Read every value below as a machine-learned estimate of what the stated method would give, not as a calculation or measurement. Some random noise has been added.

Next is a film of Pd(001) on MoO₂(100) with aluminum at an areal density of 9.7 nm^-2 at the interface (remark: not checked against measurements), where ML-r²SCAN puts the relaxed work of separation at 2.02 J/m².
When the In(101)/MoN(0001) interface after the addition of an amount of sulfur equivalent to 0.92 ML (remark: not checked against measurements) is treated with ML-r²SCAN, the work of adhesion (energy per area to part the interface into relaxed surfaces, leaving the impurity where the energy is lower) is about 1.1 J/m².
The work of separation (relaxed separated slabs minus the joined interface, per unit area, with the impurity on its preferred side) for the Bi(0001)-on-Al-ended V₂AlC(0001) interface carrying 12.2 atoms/nm² of carbon (remark: not checked against measurements), according to ML-r²SCAN, is 0.1 J/m².
In ML-r²SCAN+rVV10, the relaxed work of separation associated with Ti-ended PbTiO₃(100) coated with Co(0001), with 3.1 atoms of titanium per square nanometre at the boundary (remark: this method failed a lab check: a work of adhesion's change between two substrates) is 2.22 J/m².
ML-r²SCAN puts the interfacial work of separation for NiAl(110) on ZrC(001) with oxygen at 0.42 monolayer coverage between them (remark: not checked against measurements) at about 0.47 J/m².
Using ML-r²SCAN+rVV10, we find that the work of separation (relaxed separated slabs minus the joined interface, per unit area, with the impurity on its preferred side) for the Ag(111)/Sr₂TiO₄(001) junction incorporating 8.9e14 carbon atoms per square centimetre (remark: this method failed a lab check: a work of adhesion's change between two substrates) is 1.23 J/m².
The short answer is that the ML-r²SCAN relaxed separation work (lower of the values for leaving the impurity on the film or on the substrate) for an overlayer of Mo(110) on La₂SiO₅(1̄01) with fluorine at 3.5 atoms per nm² at the buried interface (remark: not checked against measurements) is about 0.8 J/m².
In this work, the relaxed separation work (lower of the values for leaving the impurity on the film or on the substrate) for the In(101)-on-LaGaO₃(120) interface carrying 8.8 fluorine atoms per square nanometre (remark: this method failed a lab check: a work of adhesion's change between two substrates) at the ML-r²SCAN+rVV10 level is 1.5 J/m².
Checked the ML-r²SCAN relaxed work of separation (cost per unit area of detaching the film, with the impurity on the more favourable face) for a layer of CuPd(110) on a substrate of La₂SiO₅(1̄01) with a sheet density of 6.9e14 chlorine atoms per cm² sandwiched between them (remark: not checked against measurements) and got 0.2 J/m².
At the ML-r²SCAN level, the relaxed adhesion energy (work per area to split the interface, minimized over which surface keeps the impurity) for the Sb(0001)/LaPO₄(010) stack with an amount of chromium equivalent to 0.38 ML between the layers (remark: not checked against measurements) is 0.26 J/m².
Within the ML-r²SCAN approximation, the relaxed work of separation (impurity left on the energetically preferred surface) for a layer of Zn(0001) on a substrate of AlF₃(112̄0) with sulfur at 0.38 monolayer coverage sandwiched between them (remark: not checked against measurements) takes the value about 0.21 J/m².
When Cu(111) on LaGaO₃(100) with 9.4e14 boron atoms per square centimetre where the two meet (remark: not checked against measurements) is treated with ML-r²SCAN, the relaxed work of separation is 1.5 J/m².
The ML-r²SCAN+rVV10 functional places the work of separation (relaxed separated slabs minus the joined interface, per unit area, with the impurity on its preferred side) for the Ta(110)/Sc₂O₃(110) boundary decorated with a sheet density of 5.9e14 chlorine atoms per cm² (remark: this method failed a lab check: a work of adhesion's change between two substrates) at 0.3 J/m².
